Estimated by a model fitted to DFT

| formula | theory | work of separation [J/m²] |
|---|---|---|
| Pnma Ni2Ge(101) on Fm-3m Co2MnSi(110) | ML-estimated r2SCAN+rVV10 | 3.6 |